ML-r²SCAN gives BiGaTeO6 in P312, #149 (remark: without LO-TO splitting) a highest-frequency Γ mode without LO–TO splitting of 690 cm⁻¹.
an ML model of the study of adsorption in HSE06 (starting from r²SCAN's structures) predicts that the (210) face of SmAgLa intermetallic in Pnma, #62 has a ΔE_ads(CO) at the HSE06 level of -2.15 eV.
ML-r²SCAN predicts that Sr2YGaTe5 (strontium yttrium gallium telluride) in Cmc21, #36 (at T = 300 K) has a lattice contribution to thermal conductivity in the isotopically pure limit of 1.08 W/(m·K).
ML-r²SCAN gives the (001) face of Rh2WSn intermetallic in Pmmn, #59 an E_vac − EF of 4.61 eV.
ML-r²SCAN predicts that an amorphous SiO2/HfO2 gate stack with 75% W–25% Y oxide dipole layer (remark: a learned potential made the glass; this method failed a lab check; the HfO2 is largely crystalline) has a Vt shift of -0.220 V.
ML-r²SCAN+rVV10 with HSE06 band edges gives a Fe (110) coating on YVO4 (110) an n-type SBH of 0.41 eV.
ML-r²SCAN predicts that Ca3HfRu4 intermetallic in R-3m, #166 has an estimated bandgap energy of 0.00 eV.
ML-r²SCAN predicts that AgV2Co intermetallic in Cmc21, #36 has a formation energy from the elements of 0.10 eV/atom.
ML-r²SCAN+rVV10 gives a-Hf0.7Zr0.17Ti0.13O1.58N0.28 (remark: a learned potential made the glass) a modulus of elasticity of 152 GPa.
ML-r²SCAN with HSE06 band edges gives MgAu on ZnO(0001) (remark: this method failed a lab check) an n-type SBH of -0.36 eV.
ML-HSE06 on a learned potential's paths predicts that vacancy-mediated barium self-diffusion in BaFe2O6 (barium iron oxide) in P-31m, #162 (ion charge: 2, path: the easiest) has a barrier height for migration of 1.92 eV.
ML-r²SCAN+rVV10 gives a-Sb61Sn18As12Te9 (remark: a learned potential made the glass) a formation energy E_f of 0.07 eV/atom.
ML-RPBE gives the (001) face of WCu intermetallic in P4/nmm, #129 a RPBE adsorption energy of O of -0.21 eV.
ML-r²SCAN+rVV10 predicts that bilayer Sc2GeCl2 (remark: this method failed a lab check) has a separation energy per unit area of 0.238 J/m².
ML-r²SCAN+rVV10 with HSE06 band edges gives AlInN2 (100) [wurtzite (11-20)] contacted by Fe3Si (110) (remark: this method failed a lab check) an n-type SBH of 0.46 eV.
ML-r²SCAN with HSE06 band edges gives LaRu2/Ge (001) (remark: this method failed a lab check) an n-type SBH of 0.42 eV.
ML-r²SCAN+D4 predicts that CoRh5Se8 (cobalt rhodium selenide) in P2/m, #10 has a formation energy from the elements of -0.46 eV/atom.
ML-r²SCAN gives Ta9Ni16Si7 in Fm-3m a formation energy from the elements of -0.56 eV/atom.
ML-r²SCAN with HSE06 band edges gives VNi2/GaN (0001) (remark: this method failed a lab check) an n-type SBH of 0.80 eV.
ML-r²SCAN+U+rVV10 predicts that MnF5 (manganese fluoride) in Pbcm, #57 has an effective mass of holes of 7.4 m_e.
ML-r²SCAN gives Hf5Si3 on β-Ga2O3(010) an interface energy of -0.74 J/m².
ML-r²SCAN, quasi-harmonic to first order gives Sr8In2Sn intermetallic in C2/m, #12 a mean linear thermal expansion coefficient at 300 K from r2SCAN of 18.2 ×10⁻⁶ K⁻¹.
ML-r²SCAN gives the K2MgSiS4 (100) surface in I-4, #82 a VBM depth below vacuum of 6.03 eV.
ML-r²SCAN+rVV10 with HSE06 band edges gives F-43m ZnTe(110) on P63mc GaN(11-20) a barrier height for holes going from the film to the substrate of 1.29 eV.
ML-r²SCAN gives CaSi/ZnTe (110) an interface energy of -0.92 J/m².
ML-r²SCAN+rVV10 predicts that the Nb2AlC (0001)/FeSn (10-10) interface, fit 2 (remark: this method failed a lab check) has a work of separation per unit area of 3.78 J/m².
an ML model of a dielectric-dependent hybrid + spin-orbit coupling predicts that La0.5Bi0.5Al0.5Sc0.5O3/Sr0.5Pb0.5TiO3, coherently strained to (001)-oriented K0.5Ag0.5NbO3 (remark: this method failed a lab check) has a barrier height for holes going from the first layer to the second layer of -0.38 eV.
ML-r²SCAN predicts that a dilute Sc solute in Sn in I41/amd has a solution energy E_sol (elemental solute reference) of -0.62 eV.
ML-r²SCAN+rVV10 gives Ca2BiO2(PO4) in Cmc21, #36 an isotopically pure average lattice thermal conductivity at 300 K (r2SCAN, BTE) of 1.94 W/(m·K).
ML-r²SCAN+rVV10 predicts that Ti3Cu2ZnNi6 intermetallic in P4/mmm, #123 has a B0 of 190 GPa.
ML-r²SCAN+rVV10 gives K2AlIn3Bi2 in Pmma an estimated bandgap energy of 0.00 eV.
ML-r²SCAN on a learned potential's paths gives migration of the lithium interstitial in Li4ZnBeO4 (lithium zinc beryllium oxide) in I-42m, #121 (ion charge: 2, path: the easiest) a barrier height for migration of 0.47 eV.